Surrogate-model predictions

* tungstenite (tungsten(IV) sulfide) in P6₃/mmc, N on the S site adjacent to a vanadium interstitial defect: surrogate hybrid DFT (HSE06) binding energy E_b for n-type limit, E_F = E_c (energy released on pairing) 0.86 eV
* polar orthorhombic HfO2, nearest-neighbor pair of a Li atom at an interstitial site and an Al_Hf substitution: ML-predicted HSE06 reaction energy gain for Al_Hf(0) + Li_i(+1) → Al_Hf–Li_i(+1) 0.6 eV